Estimates, from a fitted model

The ML-estimated band gap energy of PbS0.92Te0.08 equals 0.45 eV.
The ML-estimated band gap energy of In₀.₆Ga₀.₄O₀.₀₅₂N equals 1.79 eV.